Estimated by a model fitted to DFT

- zincblende ZnS (No. 216), vacant Zn site neighboring the vanadium interstitial: ML-estimated HSE06 hybrid DFT (remark: shallow levels aren't counted) (2+/1+) CTL above the VBM 0.01 eV
- theta-Al2O3, Sr atom occupying an Al site beside Li on the Al site: surrogate HSE06 (remark: shallow levels aren't counted) ε(0/-1) − E_V 1.56 eV
- germanium, Mn in interstitial configuration [+1]: estimated r2SCAN energy barrier for diffusion (excluding formation) 0.35 eV
- diamond cubic Si (Fd-3m), Mn_i-Ni_i complex: ML-HSE06 equilibrium binding energy at the valence band's top 0.22 eV
- TaC (Fm-3m), substitutional Mg on the C sublattice diffusing with a C vacancy, rock-salt: surrogate r2SCAN migration enthalpy 4.14 eV
- zinc-blende InP (F-43m), nearest-neighbour pair of Ga occupying one P site and interstitial Cr: ML-HSE06 (remark: shallow levels aren't counted) ε(0/-1) − E_V 1.29 eV
- hafnon (HfSiO4), Ti_Hf substitutional defect immediately neighbouring K at a site normally held by Si: ML-estimated HSE06 (remark: shallow levels aren't counted) ε(-1/-2) referenced to the valence band edge 2.65 eV
- bixbyite In2O3, complex of Sc substituting for In and a single Mg atom replacing In at nearest-neighbour separation: ML-HSE06 binding energy (positive if they attract) (Mg_In(+1) + Sc_In(0) → Mg_In–Sc_In(+1)) 0.46 eV